Learned estimates of DFT results (not first-principles results)

Within ML-r²SCAN, Sc3Ta15GaW2C13 in Imma is found to have a vibrational free energy (1000 K) of -243 meV/atom.
Th2OBr3 in C2/m was studied in ML-r2SCAN+rVV10, where its hole density of states mass equals 6 m_e.